Estimated by a model fitted to DFT

With ML-estimated r2SCAN, we obtain for mobile interstitial O [0] in C (diamond-cubic) an activation energy for migration of 3.51 eV.
With estimated r2SCAN, we obtain for Sc_i(+3) in monoclinic HfO2 a migration enthalpy of 2.47 eV.
With ML-predicted HSE06, we obtain for interstitially diffusing Ta carrying total charge +3 in θ-Al2O3 a migration barrier of 1.8 eV.
With estimated r2SCAN, we obtain for S interstitial with charge +2 in Si2N2O [Cmc21] (orthorhombic) a long-range migration barrier of 1.04 eV.
Calculations on migration of interstitial Ba in MoS2 [P63/mmc] (bulk 2H, charge +2) with surrogate r2SCAN yield a migration energy of 1.45 eV.
With ML-estimated HSE06, we obtain for diffusing Mg interstitials [0] in SiGe (ordered zinc-blende) a hopping barrier for long-range diffusion of 1.4 eV.
With surrogate r2SCAN, we obtain for P_i^+5 in 3C-SiC a migration barrier of 3.63 eV.
With ML-estimated HSE06, we obtain for interstitial C with charge -2 in GeO2 (α-quartz) a diffusion barrier of 1.79 eV.
With estimated HSE06, we obtain for Pd in interstitial configuration [+1] in SnO (tetragonal) a migration energy of 0.59 eV.
Calculations on migration of the vanadium interstitial in gallium oxide [#12] (β-phase, q=+1) with ML-estimated r2SCAN meta-GGA yield a migration barrier of 0.79 eV.
Calculations on Bi migration by the interstitial mechanism in GaN [P63mc] (wurtzite, charge +1) with surrogate r2SCAN yield a diffusion barrier of 1.46 eV.
With ML-estimated HSE06, we obtain for F migration by the vacancy mechanism in BeO [P63mc] (wurtzite, on O's site, paired with a vacancy of O, charge +1) a migration barrier of 4.85 eV.
With surrogate r2SCAN, we obtain for the Cu interstitial carrying total charge 0 in cubic BN a rate-limiting migration barrier of 0.68 eV.
With ML-r2SCAN, we obtain for the P interstitial in the -1 charge state in GaSb [F-43m] (zinc-blende) a diffusion barrier of 0.82 eV.
Calculations on the N_P–V_P complex with charge -1 in GaP (zinc-blende) with ML-HSE06 yield a rate-limiting migration barrier of 2.59 eV.
Calculations on Cl_O–V_O pair, q = +1 in rock-salt MgO with ML-HSE06 yield a migration barrier of 4.67 eV.
Calculations on F_int with charge +1 in bulk 2H-WS2 with surrogate r2SCAN yield a long-range migration barrier of 1.27 eV.
With ML-HSE06, we obtain for interstitially diffusing Zr carrying total charge +2 in LiTaO3 (rhombohedral) a hopping barrier for long-range diffusion of 2.22 eV.
With ML-predicted HSE06, we obtain for interstitially diffusing Mn carrying total charge -1 in zinc-blende BAs a migration barrier of 1.88 eV.
With surrogate r2SCAN, we obtain for mobile interstitial Pt in the +3 charge state in wurtzite ZnO a migration barrier of 1.02 eV.
Calculations on the +3 state of interstitially diffusing La in ZnTe [F-43m] (zinc-blende) with ML-r2SCAN yield a kinetic barrier to long-range diffusion of 1.28 eV.
With estimated r2SCAN, we obtain for interstitially diffusing Fe in charge state +1 in Cu2O (cuprite) a migration barrier of 0.39 eV.
With ML-predicted r2SCAN, we obtain for tungsten migration by the interstitial mechanism in Sc2O3 [Ia-3] (bixbyite, charge +2) a migration barrier of 2.34 eV.
With ML-HSE06, we obtain for Hf migration by the interstitial mechanism in YOF [R-3m] (rhombohedral, charge +2) an energy barrier for diffusion (excluding formation) of 1.89 eV.